Surrogate-model predictions

Calculations on a face-centered cubic Pd (110)/tetragonal ZnF2 (110) stack with estimated r2SCAN+rVV10 (remark: this method failed a lab check: work of separation) yield a work of interfacial separation of 0.8 J/m².
Calculations on a NaCl-type GdSb (100)/tetragonal HgCdTe2 (112) [zincblende (110)] stack with estimated r2SCAN+rVV10 (remark: this method failed a lab check: work of separation) yield a work of interfacial separation of 0.7 J/m².
With estimated r2SCAN+rVV10, we obtain for Im-3m Mo(110) on P63mc GaN(11-20) (remark: this method failed a lab check: work of separation) a work of interfacial separation of 2.9 J/m².
Calculations on an orthorhombic AuSn4 (010)/B2 NdCd (111) stack with estimated r2SCAN+rVV10 yield a work of interfacial separation of 2.1 J/m².
With estimated r2SCAN+rVV10, we obtain for an orthorhombic Ca2SnO4 (010)/GaSe (0001) (P63/mmc) stack a work of interfacial separation of 0.4 J/m².
With estimated r2SCAN+rVV10, we obtain for Ir(111) on C-ended Ti3AlC(111) (antiperovskite structure) (remark: this method has passed no lab check, and failed one on pairs that react) a work of separation (WoS) of 5.1 J/m².
Calculations on P4/mmm FeNi(001) on R-3m CuRhO2(10-11) with estimated r2SCAN+rVV10 (remark: this method failed a lab check: work of separation) yield a work of interfacial separation of 3.4 J/m².
Calculations on Au (111) in contact with Mg-terminated KMgF3 (001) (cubic perovskite type) with estimated r2SCAN+rVV10 (remark: this method failed a lab check: a work of adhesion's change between two substrates) yield a work of separation (WoS) of 0.5 J/m².
With estimated r2SCAN+rVV10, we obtain for a monoclinic Co2Al9 (011)/hexagonal Tm (0001) stack a work of interfacial separation of 3.2 J/m².
With estimated r2SCAN+rVV10, we obtain for a spinel MgSc2S4 (110)/orthorhombic Ca2Ge (011) stack a work of interfacial separation of 1.5 J/m².
With estimated r2SCAN+rVV10, we obtain for a monoclinic Al2O3 (100)/PbFCl-type LaSF (001) stack a work of interfacial separation of 0.4 J/m².
With estimated r2SCAN+rVV10, we obtain for a tetragonal ZrSiS (001)/orthorhombic Bi2SiO5 (100) stack (remark: this method failed a lab check: work of separation) a work of interfacial separation of 0.6 J/m².
With estimated r2SCAN+rVV10, we obtain for a NaCl-type ThSe (100)/orthorhombic Hf3AlN (001) stack a work of interfacial separation of 1.6 J/m².
With estimated r2SCAN+rVV10, we obtain for an orthorhombic Pd2B (101)/hexagonal MoN (11-20) stack a work of interfacial separation of 3.3 J/m².
With estimated r2SCAN+rVV10, we obtain for a cubic YMg (100)/orthorhombic Cs2S3 (010) stack (remark: this method failed a lab check: work of separation) a work of interfacial separation of 2.7 J/m².
With estimated r2SCAN+rVV10, we obtain for an orthorhombic Hf3AlN (010)/α-W (110) stack a work of interfacial separation of 5.2 J/m².
With estimated r2SCAN+rVV10, we obtain for a cubic ZrIr3 (111)/trigonal Ho2O2Se (0001) stack (remark: this method failed a lab check: work of separation) a work of interfacial separation of 1.8 J/m².
Calculations on a body-centered cubic Na (100)/monoclinic CuAl (001) stack with estimated r2SCAN+rVV10 yield a work of interfacial separation of 1.4 J/m².
With estimated r2SCAN+rVV10, we obtain for a body-centered cubic V (110)/hexagonal VP (10-10) stack a work of interfacial separation of 4.4 J/m².
Calculations on a hexagonal TaB2 (10-11)/D019 Ti3Al (20-21) stack with estimated r2SCAN+rVV10 yield a work of interfacial separation of 3.9 J/m².
Calculations on a trigonal TiTe2 (0001)/hexagonal Pr (0001) stack with estimated r2SCAN+rVV10 yield a work of interfacial separation of 2.1 J/m².
Calculations on a hexagonal close-packed Os (0001)/tetragonal NbP (001) stack with estimated r2SCAN+rVV10 yield a work of interfacial separation of 5.4 J/m².
Calculations on a CaF2-type NiSi2 (111)/trigonal Ti2O (0001) stack with estimated r2SCAN+rVV10 yield a work of interfacial separation of 4 J/m².
With estimated r2SCAN+rVV10, we obtain for a C15 PrPt2 (110)/tetragonal WSi2 (001) stack a work of interfacial separation of 3.6 J/m².